Compound, Symmetry, Theory, Mean interband ε2 from 800 to 2500 nm
orthorhombic La2NiIrGe4, Amm2, ML-r²SCAN, 27.6
monoclinic Sr2AlBiP, P21/m, ML-r²SCAN+rVV10, 5.5
triclinic Zr2Ti9Fe6B7C6, P1, ML-r²SCAN, 35.3
monoclinic BaAu2Zn9, C2/m, ML-r²SCAN, 55.9
cubic Ta2NiMo, Fm-3m, ML-r²SCAN, 49.0
hexagonal NdZn2, P6/mmm, ML-r²SCAN, 32.6
tetragonal Ba2TiAg4Zn3, P-4m2, ML-r²SCAN, 43.6
Ag2InGa2, P63/mmc, ML-r²SCAN, 49.2